Neural-network predictions for real and hypothetical materials (not calculations):

Al4V2O9 (space group P-3c1, trigonal) (300 K) was studied in ML-r²SCAN+U, where its heat-capacity-weighted phonon–phonon linewidth in per cent of frequency equals 1.23.
Within ML-r²SCAN, Yb2O2(HfN2) (space group P21) (at 300 K) is found to have a heat-capacity-weighted phonon–phonon linewidth in per cent of frequency of 1.64.
Within ML-r²SCAN+rVV10, Pt2SeS3 (space group C2/m, monoclinic) (300 K) is found to have a heat-capacity-weighted phonon–phonon linewidth in per cent of frequency of 0.19.
Within ML-r²SCAN, Mg3GaSb2N (space group F-43m, cubic) (300 K) is found to have a heat-capacity-weighted phonon–phonon linewidth in per cent of frequency of 2.55.
K3CaPu2O6 (space group C2/m, monoclinic) (300 K) was studied in ML-r²SCAN+U, where its heat-capacity-weighted phonon–phonon linewidth in per cent of frequency equals 2.49.
Within ML-r²SCAN+rVV10, HgBeO2 (space group I-42d, tetragonal) (300 K) is found to have a heat-capacity-weighted phonon–phonon linewidth in per cent of frequency of 3.82.
BeRh2SnO6 (space group R-3m, rhombohedral) (300 K) was studied in ML-r²SCAN, where its heat-capacity-weighted phonon–phonon linewidth in per cent of frequency equals 0.64.
Within ML-r²SCAN, Ta2SiSO10 (space group R-3m) (at 300 K) is found to have a heat-capacity-weighted phonon–phonon linewidth in per cent of frequency of 2.64.
Within ML-r²SCAN, rhombohedral LaWN3 (300 K) is found to have a heat-capacity-weighted phonon–phonon linewidth in per cent of frequency of 2.06.
Within ML-r²SCAN+rVV10, CsPrS2 (space group R-3m, rhombohedral) (300 K) is found to have a heat-capacity-weighted phonon–phonon linewidth in per cent of frequency of 1.85.
Li14Ca2O9 (space group Pmm2, orthorhombic) (300 K) was studied in ML-r²SCAN, where its heat-capacity-weighted phonon–phonon linewidth in per cent of frequency equals 3.92.
Within ML-r²SCAN+U, MnPdO4 (space group C2/m, monoclinic) (300 K) is found to have a heat-capacity-weighted phonon–phonon linewidth in per cent of frequency of 0.36.
Na2PdV2O7 (space group C2/c, monoclinic) (300 K) was studied in ML-r²SCAN, where its heat-capacity-weighted phonon–phonon linewidth in per cent of frequency equals 3.65.
WSeS (space group Cm) (at 300 K) was studied in ML-r²SCAN, where its heat-capacity-weighted phonon–phonon linewidth in per cent of frequency equals 0.24.
Within ML-r²SCAN+rVV10, Rb2Te2 (space group Pbam, orthorhombic) (300 K) is found to have a heat-capacity-weighted phonon–phonon linewidth in per cent of frequency of 4.22.
Within ML-r²SCAN+rVV10, Cs2TeCl4 (space group P4/mmm, tetragonal) (300 K) is found to have a heat-capacity-weighted phonon–phonon linewidth in per cent of frequency of 6.83.
TlMgF6 (space group P-1, triclinic) (300 K) was studied in ML-r²SCAN, where its heat-capacity-weighted phonon–phonon linewidth in per cent of frequency equals 4.83.
Within ML-r²SCAN, MgZn2As2 (space group P-3m1, trigonal) (300 K) is found to have a heat-capacity-weighted phonon–phonon linewidth in per cent of frequency of 5.12.
Within ML-r²SCAN+rVV10, Al4Cd3Hg3Se6S6 (space group I-42d, tetragonal) (300 K) is found to have a heat-capacity-weighted phonon–phonon linewidth in per cent of frequency of 3.61.
Within ML-r²SCAN+rVV10, KCdSnBr5 (space group C2/c, monoclinic) (300 K) is found to have a heat-capacity-weighted phonon–phonon linewidth in per cent of frequency of 7.90.
Within ML-r²SCAN, AcO2 (space group C2/c) (at 300 K) is found to have a heat-capacity-weighted phonon–phonon linewidth in per cent of frequency of 2.48.
LiTlO2 (space group R-3m) (at 300 K) was studied in ML-r²SCAN, where its heat-capacity-weighted phonon–phonon linewidth in per cent of frequency equals 7.90.
Within ML-r²SCAN+rVV10, Ca4Al3Ge4Te5Se3 (space group Pm, monoclinic) (300 K) is found to have a heat-capacity-weighted phonon–phonon linewidth in per cent of frequency of 1.92.
Within ML-r²SCAN, In12Ga4BiP15 (space group P-4m2, tetragonal) (300 K) is found to have a heat-capacity-weighted phonon–phonon linewidth in per cent of frequency of 0.50.